Surrogate-model predictions for known or invented materials:

[ML-r2SCAN+U] monoclinic ZnTeSi2O6 [#15]: stiffness matrix element C33 = 157 GPa
[ML-r2SCAN+rVV10] orthorhombic LiScUSe5 [#63]: stiffness matrix element C33 = 88 GPa
[ML-r2SCAN+rVV10] C24H16Zn2N18 [P-1]: stiffness matrix element C33 = 29 GPa
[ML-r2SCAN] tetragonal Pd4AuBe3 [#123]: stiffness matrix element C33 = 226 GPa
[ML-r2SCAN] BCoSi [Pnma]: stiffness matrix element C33 = 443 GPa
[ML-r2SCAN+U] FePbO3 [R-3]: stiffness matrix element C33 = 167 GPa
[ML-r2SCAN] tetragonal PbAgF4 [#140]: stiffness matrix element C33 = 102 GPa
[ML-r2SCAN] monoclinic Ni3B [#11]: stiffness matrix element C33 = 339 GPa